Machine-learning estimates, not calculations

compound & space group & case & functional & remark & result \\
\hline
zinc blende GaP & F-43m & W_i diffusion, neutral charge state & ML-predicted DFT (r2SCAN) & - & migration barrier 1.11 eV \\
hexagonal La2O3 & P-3m1 & Fe_i–Be_La complex & ML-estimated hybrid DFT (HSE06) & shallow levels aren't counted & (0/-1) CTL above the VBM 3.62 eV \\
monoclinic InGaZnO4 & P2/m & Ti_In–S_O complex, compositionally ordered alloy & surrogate hybrid DFT (HSE06) & shallow levels aren't counted & (+3/+1) CTL above the VBM 0.85 eV \\
monoclinic ZrO2 & P21/c & Cl_i–C_O complex & ML-predicted hybrid DFT (HSE06) & shallow levels aren't counted & (-1/-2) CTL above the VBM 3.47 eV \\
α-quartz SiO2 & P3221 & Ca on Si's site next to Sc on Si's site & ML-hybrid DFT (HSE06) & shallow levels aren't counted & (-2/-3) CTL above the VBM 4.6 eV \\
diamond cubic Si & Fd-3m & Na_i–As_Si complex & surrogate hybrid DFT (HSE06) & shallow levels aren't counted & (+2/0) CTL above the VBM 0.87 eV \\
beta-Ga2O3 & C2/m & As on O's site next to In on Ga's site & surrogate hybrid DFT (HSE06) & shallow levels aren't counted & (+3/+1) CTL above the VBM 1.69 eV \\
α-Al2O3 & R-3c & N_i–C_Al complex & ML-predicted hybrid DFT (HSE06) & - & pair binding energy for neutral pair from neutral constituents (positive means attraction) 4.45 eV \\
4H-SiC & - & Li_i–B_Si complex & ML-predicted hybrid DFT (HSE06) & - & pair binding energy for B_Si[-1] + Li_i[+1] ⇌ (B_Si–Li_i)[0] (positive means attraction) 1.28 eV \\
zinc blende GaAs & F-43m & diffusion of Ga-site W via Ga vacancies, neutral charge state & surrogate DFT (r2SCAN) & - & migration barrier 2.2 eV \\
wurtzite GaN & - & N_i–Be_Ga complex & ML-predicted hybrid DFT (HSE06) & shallow levels aren't counted & (+1/0) CTL above the VBM 1.03 eV \\
YF3 & Pnma & Zr migration by the interstitial mechanism, orthorhombic, charge +4 & ML-predicted hybrid DFT (HSE06) & - & migration barrier 2.39 eV \\
bixbyite In2O3 & - & Mg_In–Li_In complex & ML-estimated hybrid DFT (HSE06) & - & pair binding energy for neutral pair from neutral constituents (positive means attraction) 1.18 eV \\
rutile GeO2 & P42/mnm & La_i diffusion, 3+ charge state & ML-hybrid DFT (HSE06) & - & migration barrier 2.05 eV \\
β-Si3N4 & P63/m & As_i diffusion, neutral charge state & ML-predicted DFT (r2SCAN) & - & migration barrier 0.23 eV \\
zircon-type HfSiO4 & - & Co_i–Lu_Si complex & estimated hybrid DFT (HSE06) & - & pair binding energy for Lu_Si[-1] + Co_i[+1] ⇌ (Lu_Si–Co_i)[0] (positive means attraction) 0.74 eV \\
cuprite Cu2O & Pn-3m & As_i diffusion, 3+ charge state & ML-hybrid DFT (HSE06) & - & migration barrier 0.91 eV \\
rhombohedral LiTaO3 & R3c & B_i diffusion, 1- charge state & ML-predicted hybrid DFT (HSE06) & - & migration barrier 1.43 eV \\
orthorhombic Si2N2O & Cmc21 & Cd_i diffusion, neutral charge state & ML-estimated hybrid DFT (HSE06) & - & migration barrier 0.5 eV \\
YOF & R-3m & Be migration by the interstitial mechanism, rhombohedral, charge +2 & surrogate hybrid DFT (HSE06) & - & migration barrier 0.99 eV \\
diamond-cubic Ge & Fd-3m & Co_i diffusion, 2+ charge state & ML-DFT (r2SCAN) & - & migration barrier 0.36 eV \\
monoclinic ordered Hf0.5Zr0.5O2 & Pc & Zn_Zr–La_Hf complex, compositionally ordered alloy & ML-predicted hybrid DFT (HSE06) & - & pair binding energy for La_Hf[0] + Zn_Zr[+1] ⇌ (La_Hf–Zn_Zr)[+1] (positive means attraction) 1.18 eV \\
cubic Sc2O3 & Ia-3 & N_O–Hf_Sc complex & ML-estimated hybrid DFT (HSE06) & shallow levels aren't counted & (0/-2) CTL above the VBM 5.52 eV \\
CuAu-type In0.5Ga0.5As & - & V_Ga–La_In complex, compositionally ordered alloy & surrogate hybrid DFT (HSE06) & shallow levels aren't counted & (-1/-2) CTL below the CBM 0.21 eV \\